Estimates for ideal, clean interfaces

compound & method & work of separation [J m-2] \\
\hline
P63/mmc Ru2B3(10-12) on I41/amd Sn(101) & ML-estimated r2SCAN+rVV10 & 2.6 \\